Estimates, from a fitted model

For each compound: ML-estimated forbidden gap [electronvolts]; ML-estimated formation enthalpy [eV atom⁻¹]
C5O8: 5.3 -1.0
Sr2SiSe4: 2.9 -1.6
WS0.8Se1.2: 1.8 -0.75
Sr4Ge3Br2O9: 4.6 -2.6
Ga0.45In1.8Cd0.5Te4Ag0.25: 0.9 -0.42
calcium titanium gold oxide (CaTi3Au2O10): 1.9 -2.4
Co2.9In0.1O4: 1.5 -1.4
lithium barium orthophosphate: 7.4 -3.1
indium copper selenide (In1.6Cu0.38Se2.62): 1.1 -0.60
ordered AgGaCd0.5Zn1.5S4: 2.6 -0.79
ZrS0.22Se1.78: 1.1 -1.5
MgPb2W0.8Cr0.2O6: 2.9 -2.0
Nb0.1Ta0.9NO: 2.2 -2.1
SrSbClO2 (I4/mmm): 3.6 -2.3
Rb0.98K0.02ScSe2O6: 5.1 -2.0
cesium yttrium tin iodide (Cs2Y0.02Sn0.93I5.98): 1.3 -1.1